Predictions of a model fitted to DFT for materials that may not exist (not simulated directly):

Crystal; Symmetry; Theory; Remark; Estimated least direct gap with spin-orbit coupling [eV]
InP2H12BrN8; P-1; ML-HSE06; -; 4.8
Nd6CuReSnGe3S18; C2/m; ML-r²SCAN; 4f levels left out; 0.7
SnCaF4; Pnma; ML-HSE06; -; 4.8
BaUZr2O8; Cmcm; ML-HSE06; -; 3.7
YHI2; R3m; ML-r2SCAN+rVV10; -; 3.3
Gd4Bi2O9; P1; ML-GW (G₀W₀@r2SCAN); -; 4.1
Rb3OsH7; P42/mnm; ML-r²SCAN; -; 2.4
LiSbF6; P-31c; ML-r²SCAN; -; 6.3